Q: What does ML-r²SCAN give for Fe2Co3P(0001) surface (P-3m1)?
A: The electron work function is 4.90 eV.

Q: What does ML-r2SCAN+rVV10 give for InSb (110)/Ru (0001) (remark: this method failed a lab check)?
A: The work per unit area to separate the interface into two free surfaces is 2.41 J m-2.

Task: estimate the ML-r²SCAN result for a dilute Mg impurity in Ir (Fm-3m).
Answer: solution energy referenced to the solute's elemental chemical potential -0.77 eV

Task: estimate the ML-HSE06 result for the (201) surface of MnTiSb2O8 (Cmmm) (from the bulk band edges).
Answer: valence band maximum below the vacuum level 6.55 eV

Task: estimate the ML model of a dielectric-dependent hybrid + spin-orbit coupling result for NaNbO3/AgTa0.25Nb0.75O3 on LaScO3(001) (remark: this method failed a lab check).
Answer: CBO (AgTa0.25Nb0.75O3 − NaNbO3) -0.11 eV

Task: estimate the ML-r2SCAN+rVV10 result for a-Sb–Se–S (36 at.% Sb, 26 at.% Se and 38 at.% S) (remark: a learned potential made the glass).
Answer: elastic modulus 20.1 GPa

Q: What does ML-r2SCAN+rVV10 give for AlSnTaO6 (P2)?
A: The estimated energy band gap is 3.64 eV.

Q: What does ML-r2SCAN+rVV10 give for Ni2MnTe3(001) surface (Pmmn)?
A: The electron work function is 4.78 eV.